Estimates for ideal, clean interfaces

Q: What does ML-predicted r2SCAN+rVV10 give for P-6m2 ZrTe(11-20) on Pnma ZrPtGe(101)?
A: The work of separation per unit area is 2.06 J/m2.

Task: estimate the ML-predicted r2SCAN+rVV10 result for an indium(101) [I4/mmm]/thulium(101̄0) [P6₃/mmc] stack.
Answer: work of separation per unit area 2.3 J/m2

Q: What does ML-predicted r2SCAN+rVV10 give for Pm-3m TbZn(100) on Pm-3n Nb3Au(100)?
A: The work of separation per unit area is 3.6 J/m2.

Q: What does ML-predicted r2SCAN+rVV10 give for lanthanum(001) on an YLF(112) substrate (remark: this method failed a lab check: a work of adhesion's change between two substrates)?
A: The interface separation energy is 0.62 J/m2.

Task: estimate the ML-predicted r2SCAN+rVV10 result for a MnIr(110) [P4/mmm]/ErNiSb(110) [F4̄3m] stack (remark: this method failed a lab check: work of separation).
Answer: work of separation per unit area 3.16 J/m2

Q: What does ML-predicted r2SCAN+rVV10 give for P4/mmm FePt(001) on Pbcn Rh2S3(100) (remark: this method failed a lab check: work of separation)?
A: The work of separation per unit area is 2.89 J/m2.

Q: What does ML-predicted r2SCAN+rVV10 give for a LaZn₅(0001) [P6/mmm]/TbMg(100) [Pm3̄m] stack?
A: The work of separation per unit area is 2.62 J/m2.

Task: estimate the ML-predicted r2SCAN+rVV10 result for a manganese arsenide (101̄0) [P6₃/mmc]/strontium manganite (100) [Pm3̄m] stack (remark: this method failed a lab check: work of separation).
Answer: work of separation per unit area 1.5 J/m2

Q: What does ML-predicted r2SCAN+rVV10 give for Im-3m Li(100) on P63/mmc NiAs(10-11)?
A: The work of separation per unit area is 2.22 J/m2.

Q: What does ML-predicted r2SCAN+rVV10 give for a LaRh₂(111) [Fd3̄m]/tantalum(110) [Im3̄m] stack?
A: The work of separation per unit area is 3.33 J/m2.

Task: estimate the ML-predicted r2SCAN+rVV10 result for a gallium oxide (100) [C2/m]/copper(I) iodide (100) [F4̄3m] stack.
Answer: work of separation per unit area 0.4 J/m2

Q: What does ML-predicted r2SCAN+rVV10 give for Pnma YScO3(100) on P-43m Cu3VSe4(110)?
A: The work of separation per unit area is 1.02 J/m2.

Task: estimate the ML-predicted r2SCAN+rVV10 result for a silver subfluoride (101̄0) [P3̄m1]/Pd₃Sn(100) [Pm3̄m] stack.
Answer: work of separation per unit area 2.12 J/m2

Task: estimate the ML-predicted r2SCAN+rVV10 result for a samarium(0001) [P6₃/mmc]/TbNiSb(110) [F4̄3m] stack (remark: this method failed a lab check: work of separation).
Answer: work of separation per unit area 2.22 J/m2

Q: What does ML-predicted r2SCAN+rVV10 give for Fm-3m ZrO2(111) on 4H SiC(0001)A?
A: The work of separation per unit area is 3.08 J/m2.

Task: estimate the ML-predicted r2SCAN+rVV10 result for a Zr₃Ge(100) [P4₂/n]/hafnium(101̄1) [P6₃/mmc] stack.
Answer: work of separation per unit area 3.42 J/m2

Task: estimate the ML-predicted r2SCAN+rVV10 result for R-3c NdAlO3(10-11) on P-3m1 MgO2H2(0001).
Answer: work of separation per unit area 0.84 J/m2

Q: What does ML-predicted r2SCAN+rVV10 give for a FeCo(110) [Pm3̄m]/silicon(110) [Fd3̄m] stack (remark: this method failed a lab check: work of separation)?
A: The work of separation per unit area is 3.7 J/m2.

Q: What does ML-predicted r2SCAN+rVV10 give for a TbHg(111) [Pm3̄m]/cesium(111) [Im3̄m] stack?
A: The work of separation per unit area is 0.75 J/m2.

Task: estimate the ML-predicted r2SCAN+rVV10 result for a silicon carbide (100) [F4̄3m]/HfPdSn(100) [F4̄3m] stack.
Answer: work of separation per unit area 3.95 J/m2

Task: estimate the ML-predicted r2SCAN+rVV10 result for a TaNi₂(112) [I4/mmm]/Pm(0001) [P6₃/mmc] stack.
Answer: work of separation per unit area 3.67 J/m2

Task: estimate the ML-predicted r2SCAN+rVV10 result for P4/mmm Ba2Nb5O9(001) on Pm-3n V3Si(100).
Answer: work of separation per unit area 2.15 J/m2

Task: estimate the ML-predicted r2SCAN+rVV10 result for a LaPt₂(110) [Fd3̄m]/RbLaO₂(101̄4) [R3̄m] stack (remark: this method failed a lab check: work of separation).
Answer: work of separation per unit area 1.04 J/m2

Q: What does ML-predicted r2SCAN+rVV10 give for an iridium(111) [Fm3̄m]/digallium pentatelluride (100) [I4/m] stack (remark: this method failed a lab check: work of separation)?
A: The work of separation per unit area is 1.71 J/m2.